Rough figures, taken from calculations and perturbed at random.

As for C on O's site next to Sr on Hf's site in HfZrO4 (Pc, an ordered alloy), the lowest energy found relative to the nearest-neighbour configuration for defects 4.09 Å apart in charge state -4 with approximate DFT (r2SCAN) comes out at about -1.2 eV.
Approximate DFT (r2SCAN) predicts the lowest energy found relative to the nearest-neighbour configuration for defects 4.17 Å apart in charge state -2 for a nitrogen dopant on an oxygen site paired with an aluminum dopant on a zirconium site in monoclinic ordered Hf0.5Zr0.5O2 (Pc, #7, ordered alloy) to be -0.04 eV.
Applied to a carbon dopant on an arsenic site paired with a beryllium dopant on a boron site in cubic boron monoarsenide, approximate DFT (r2SCAN) gives the lowest energy found relative to the nearest-neighbour configuration for defects 3.97 Å apart in charge state -2 as about 0.31 eV.
For a system consisting of a titanium dopant on a hafnium site paired with a barium dopant on a hafnium site in baddeleyite-type hafnium(IV) oxide, the approximate DFT (r2SCAN) lowest energy found relative to the nearest-neighbour configuration for defects 4.54 Å apart in charge state -2 is about 0.81 eV.
At the approximate DFT (r2SCAN) level, the lowest energy found relative to the nearest-neighbour configuration for defects 5.67 Å apart in charge state 0 for C on As's site next to S on As's site in zinc-blende GaAs (F-43m) is 0.11 eV.
Using approximate DFT (r2SCAN), we find that the lowest energy found relative to the nearest-neighbour configuration for defects 4.34 Å apart in charge state +2 for a silicon dopant on a gallium site paired with a silicon dopant on a gallium site in β-gallium sesquioxide (C2/m, #12) is about -0.1 eV.
The lowest energy found relative to the nearest-neighbour configuration for defects 4.18 Å apart in charge state -3 for Mg on Hf's site next to N on O's site in HfO2 (Pca21), according to approximate DFT (r2SCAN), is -0.43 eV.
In the case of a zinc dopant on an indium site paired with a fluorine dopant on an oxygen site in bixbyite diindium trioxide (Ia-3, #206), the lowest energy found relative to the nearest-neighbour configuration for defects 4.31 Å apart in charge state 0 from approximate DFT (r2SCAN) is 0.45 eV.
Next is a rhenium dopant on a molybdenum site paired with a phosphorus dopant on a sulfur site in molybdenite (moly disulfide) (P6_3/mmc, #194), where approximate DFT (r2SCAN) puts the lowest energy found relative to the nearest-neighbour configuration for defects 5.08 Å apart in charge state 0 at 0.38 eV.
Within the approximate DFT (r2SCAN) approximation, the lowest energy found relative to the nearest-neighbour configuration for defects 3.84 Å apart in charge state -3 for a lutetium dopant on a hafnium site paired with a carbon dopant on an oxygen site in monoclinic hafnium(IV) oxide (P2_1/c, #14) takes the value -0.8 eV.
Modelling a sulfur dopant on an oxygen site paired with a nitrogen dopant on an oxygen site in β-gallium sesquioxide with approximate DFT (r2SCAN), one finds that the lowest energy found relative to the nearest-neighbour configuration for defects 4.01 Å apart in charge state -1 is about 0.0 eV.
The approximate DFT (r2SCAN) lowest energy found relative to the nearest-neighbour configuration for defects 4.9 Å apart in charge state +2 for Se on P's site next to Si on In's site in zinc-blende InP (F-43m) is about -0.62 eV.
Using approximate DFT (r2SCAN), we find that the lowest energy found relative to the nearest-neighbour configuration for defects 4.37 Å apart in charge state -1 for a lithium dopant on an aluminum site paired with a germanium dopant on an aluminum site in wurtzite aluminium nitride (P6_3mc, #186) is about 0.5 eV.
For oxygen on a lattice site paired with aluminum on a lattice site in cubic carbon (C) (Fd-3m, #227), we find the approximate DFT (r2SCAN) lowest energy found relative to the nearest-neighbour configuration for defects 2.52 Å apart in charge state +1 to be about 3.45 eV.
Note on an aluminum vacancy defect paired with a fluorine dopant on an oxygen site in rhombohedral perovskite lanthanum aluminium oxide: lowest energy found relative to the nearest-neighbour configuration for defects 4.34 Å apart in charge state -2 with approximate DFT (r2SCAN) is about 0.8 eV.
The value we adopt for the approximate DFT (r2SCAN) lowest energy found relative to the nearest-neighbour configuration for defects 4.74 Å apart in charge state -1 of an oxygen dopant on a sulfur site paired with a nitrogen dopant on a sulfur site in tungstenite (tungsten(IV) sulfide) (P6_3/mmc, #194) is about 0.05 eV.
